Machine-learning estimates for possibly hypothetical materials (not first-principles results):

NiCu2O3 (space group Cmmm, orthorhombic)
functional: ML-r²SCAN+U and HSE06
static dielectric constant ε_0: 10.6